Machine-learning estimates for known or invented materials (not simulated directly)

Formula  Symmetry  Theory  Remark  Result
LiBi2OsO6  P21/c  ML-r2SCAN meta-GGA  -  effective mass of electrons 1.67 m_e
ScS(100) [Fm$\bar{3}$m] deposited on YF$_{3}$(111) [Pnma]  -  ML-r2SCAN+rVV10 with HSE06 band edges  this method failed a lab check  electron Schottky barrier 2.39 eV